Estimates from a network trained on simulations for real and hypothetical materials:

## Pd(100)/TiS3 monolayer
ML-r2SCAN+rVV10 results
W_ad (unrelaxed): 1.9 J m-2

## CdIn2Se4 (space group I-4, No. 82)
ML-r2SCAN meta-GGA results
ε_elec from r2SCAN: 6.7

## SiSO4 (space group P-1, No. 2)
ML-r2SCAN+rVV10 results
remark: without LO-TO splitting
highest-frequency Γ mode without LO–TO splitting: 1266 cm^-1

## K2Zn2GaCu5S10 (space group C2/c, No. 15)
ML-r2SCAN+rVV10 results
remark: without LO-TO splitting
highest-frequency Γ mode without LO–TO splitting: 404 cm^-1